strontium tellurate (space group P2$_{1}$/c) by ML-HSE → predicted band gap E$_{g}$ 4.2 eV
LaTi7O12 (space group P1) by ML-r²SCAN+U → formation energy -3.2 eV atom⁻¹
Nd10Mg3Zn2Ge10 (space group P-3m1), (10-13) surface by ML-GGA-PBEsol → specific surface energy 1.1 J m⁻²
K2ScCl5 (space group Pnma) by ML-r²SCAN+rVV10 → predicted band gap E$_{g}$ 4.2 eV
La$_{7}$CoCu$_{3}$Te$_{5}$As$_{5}$ (space group P4/nmm) by ML-r²SCAN → ρ(300 K) 55 uOhm cm
Sr$_{2}$Mg$_{15}$Al$_{2}$ (space group C2/m) by ML-r²SCAN+rVV10 → predicted band gap E$_{g}$ 0.0 eV
VNi$_{2}$Pu (space group P4/mmm) by ML-r²SCAN → shear modulus G 50 GPa
junction between Ga$_{0.5}$In$_{0.5}$P and GaP$_{0.5}$As$_{0.5}$ grown on GaAs(110) by ML-HSE06 with spin–orbit coupling (remark: this method failed a lab check) → CBO (GaAs$_{0.5}$P$_{0.5}$ relative to In$_{0.5}$Ga$_{0.5}$P) 0.0 eV
hexagonal Cd(10$\bar{1}$1)/t-HfO$_{2}$(100) by ML-r²SCAN+rVV10 with HSE06 band edges (remark: this method failed a lab check) → barrier height Φ$_{Bn}$ 2.3 eV
amorphous Si76B13In11 oxynitride with 52% N by ML-r²SCAN+rVV10 (remark: a learned potential made the glass) → density ρ 3.1 g/cm^3
Fm-3m AgBr(111) on I-42m Ag2BaGeS4(001) by ML-r²SCAN+rVV10 with HSE06 band edges → VBO (AgBr relative to Ag$_{2}$BaGeS$_{4}$) -0.5 eV
FeCo$_{4}$CuIn$_{2}$ (space group P4/mmm), (Cu_Fe + Fe_Cu) defect complex, charge: 0 by ML-r²SCAN → site-exchange energy for two neighboring atoms -0.2 eV
BaCa$_{2}$Sb$_{2}$ (space group P$\bar{3}$m1) by ML-r²SCAN+rVV10 → formation energy -1.3 eV atom⁻¹
amorphous Si82Ti18 oxynitride with 14% N by ML-r²SCAN (remark: a learned potential made the glass) → energy of formation per atom -2.6 eV atom⁻¹
trigonal SiO$_{2}$(01$\bar{1}$1)/tetragonal AgAlS$_{2}$(101) junction by ML-r²SCAN+rVV10 with HSE06 band edges → VBO (SiO$_{2}$ relative to AgAlS$_{2}$) -3.1 eV
MgCdS$_{2}$ (space group P$\bar{4}$m2) by ML-r²SCAN → static dielectric constant ε$_{0}$ 8
P-3m1 MgI2(0001) on Fd-3m Si(110), fit 2 by ML-r²SCAN+rVV10 with HSE06 band edges → VBO (MgI$_{2}$ relative to Si) -1.6 eV
lanthanum (space group P6/mmm), Sr in dilute solid solution by ML-r²SCAN → enthalpy of dissolution of the solute from its elemental form 0.4 eV
MgIn2CrF6 (space group I4/mmm) by ML-r²SCAN+U → electron effective mass m* 0.5 m_e
amorphous Zr-B-O-N (cation ratio Zr:B = 63:37, N/(N+O) = 0.6) by ML-r²SCAN+rVV10 (remark: a learned potential made the glass) → density ρ 4.7 g/cm^3
AlP/Al0.125Ga0.875As0.6875Sb0.3125 on GaAs(001) by ML-HSE06 with spin–orbit coupling (remark: this method failed a lab check) → CBO (Al$_{0.125}$Ga$_{0.875}$As$_{0.6875}$Sb$_{0.3125}$ relative to AlP) 0.5 eV
SnTa$_{4}$Se$_{8}$ (space group C2/m) by ML-r²SCAN+rVV10 → unscreened plasma frequency 2.0 eV
Zr$_{3}$NiPdSnZn$_{3}$ (space group P$\bar{6}$) by ML-r²SCAN → shear modulus G 57 GPa
Ca$_{2}$La$_{20}$Al$_{4}$Pt$_{3}$Rh$_{36}$ (space group P$\bar{3}$m1) by ML-r²SCAN → ρ(300 K) 57 uOhm cm